Calculated results with some random noise added

With approximate HSE06, we obtain for Mg on the Zn sublattice next to Al substituting for Zn in wurtzite ZnO in P63mc a binding energy (positive if they attract) (Fermi level at the valence band's top) of -0.05 eV.
Calculations on a complex of C at a site normally held by Si and one Cr atom in an interstitial position at nearest-neighbour separation in diamond cubic Si in Fd-3m with approximate HSE06 yield a binding energy (positive if they attract) (Fermi level at the valence band's top) of 0 eV.
With approximate HSE06, we obtain for the nearest-neighbour pair of the V_O defect and N at a site normally held by O in anatase TiO2 in I41/amd (remark: N_O–v_O(+7) may not be converged; a level of N_O–v_O may be missing) a fixed-charge binding energy (q = +7) of -0.55 eV.
Calculations on a Si atom occupying a Ga site paired with a Sn atom occupying a Ga site in β-Ga2O3 in C2/m with approximate HSE06 yield a binding energy with the Fermi level at the host's own trapped hole's level of -0.34 eV.
With approximate HSE06, we obtain for a single La atom replacing Al and the Ti_Al substitutional defect on neighbouring sites in α-Al2O3 an energy released by the reaction La_Al(0) + Ti_Al(-1) → La_Al–Ti_Al(-1) of 0.05 eV.
With approximate HSE06, we obtain for N on C's site next to O on C's site in cubic diamond (C) a complex binding energy for total charge -1 of 4.14 eV.
With approximate HSE06, we obtain for a missing P atom beside the Ga vacancy in zinc-blende GaP (remark: v_Ga can rearrange into a lower defect; v_P can rearrange into a lower defect) a binding energy of the neutral pair of 3.58 eV.
With approximate HSE06, we obtain for a complex of Zr at a Sc site and a vacancy on the Sc site in cubic Sc2O3 in Ia-3 a pair binding energy (Zr_Sc(+1) + v_Sc(-3) → Zr_Sc–v_Sc(-2)) of 0.84 eV.
With approximate HSE06, we obtain for C on O's site next to Mg on Hf's site in polar orthorhombic HfO2 a binding energy of the pair in charge state -4 of -1.38 eV.
Calculations on a vacancy of O next to interstitial H in hafnon (HfSiO4) with approximate HSE06 yield a binding energy (positive if they attract) (Fermi level at the valence band's top) of 0.08 eV.
With approximate HSE06, we obtain for the Na-on-Mg substitution with substitutional B on the Mg site as its nearest neighbour in MgO in Fm-3m an energy gain upon B_Mg(+1) + Na_Mg(-1) → B_Mg–Na_Mg(0) of 0.98 eV.
Calculations on Zn substituting for Al and the O_N substitutional defect on neighbouring sites in wurtzite AlN in P63mc with approximate HSE06 yield a binding energy of the pair in charge state +1 of 0.44 eV.